Estimated by a model fitted to DFT

Calculations on P6/mmm YSi2(11-20) on a P2_13 PtAl(111) substrate with ML-predicted r2SCAN+rVV10 yield an interfacial work of separation of 3.06 J m⁻².
With ML-predicted r2SCAN+rVV10, we obtain for Pbcn W2C(101) on a P-4m2 AlInAs2(100) [zincblende (110)] substrate (remark: this method failed a lab check: work of separation) an interfacial work of separation of 2.68 J m⁻².
With ML-predicted r2SCAN+rVV10, we obtain for P2_1/m Ir4Si5(001) on a P-3m1 Pd3P2S8(0001) substrate (remark: this method failed a lab check: work of separation) an interfacial work of separation of 0.84 J m⁻².
Calculations on P6/mmm FeSn(10-10) on a P6_3/mmc TaS2(0001) substrate with ML-predicted r2SCAN+rVV10 yield an interfacial work of separation of 1.15 J m⁻².
With ML-predicted r2SCAN+rVV10, we obtain for Pm-3m RbAu(110) on a F-43m GaN(110) substrate an interfacial work of separation of 0.8 J m⁻².
With ML-predicted r2SCAN+rVV10, we obtain for Fm-3m PrH2(110) on a F-43m InSb(100) substrate (remark: this method failed a lab check: work of separation) an interfacial work of separation of 1.21 J m⁻².
With ML-predicted r2SCAN+rVV10, we obtain for Pm-3m ScAl3(110) on a P4/mbm Nb3Si2(110) substrate an interfacial work of separation of 3.48 J m⁻².
With ML-predicted r2SCAN+rVV10, we obtain for I4_1md NbAs(001) on a Fddd TiGe2(010) substrate an interfacial work of separation of 3.58 J m⁻².
Calculations on Fm-3m ZrC(100) on a Pn-3m SiC2N4(100) substrate with ML-predicted r2SCAN+rVV10 (remark: this method failed a lab check: work of separation) yield an interfacial work of separation of 1.15 J m⁻².
Calculations on P6_3/mmc Mg(10-10) on an Im-3m Ta(100) substrate with ML-predicted r2SCAN+rVV10 yield an interfacial work of separation of 2.48 J m⁻².
Calculations on P4/nmm Ta2Se(001) on an I-42m Ag2ZnSnS4(001) substrate with ML-predicted r2SCAN+rVV10 (remark: this method failed a lab check: work of separation) yield an interfacial work of separation of 0.45 J m⁻².
Calculations on Fm-3m YP(100) on a Fd-3m CoAl2O4(100) substrate with ML-predicted r2SCAN+rVV10 (remark: this method failed a lab check: work of separation) yield an interfacial work of separation of 1.99 J m⁻².